ML-DFT-r2SCAN gives the (Cu_Sn + Sn_Cu) defect complex in Cu3Sn4 [C2/m] (charge: 0) an energy cost of swapping two nearby atoms of 1.10 eV.